Estimates for ideal, clean interfaces

ML-predicted r2SCAN+rVV10 gives fcc Rh (110) covered by cubic DyH$_2$ (110) a work of separation of 3.6 J/m².

ML-predicted r2SCAN+rVV10 predicts that Pm-3m SmRh(100) on Pnma Sr3SiO(100) (remark: this method failed a lab check: work of separation) has a work of separation of 1.8 J/m².

ML-predicted r2SCAN+rVV10 predicts that tetragonal AlInP$_2$ (112) [zincblende (110)] covered by rhombohedral As (0001) (remark: this method failed a lab check: work of separation) has a work of separation of 0.4 J/m².

ML-predicted r2SCAN+rVV10 predicts that P6322 Ni3N(10-11) on P42/mnm GeO2(100) (remark: this method failed a lab check: work of separation) has a work of separation of 1.8 J/m².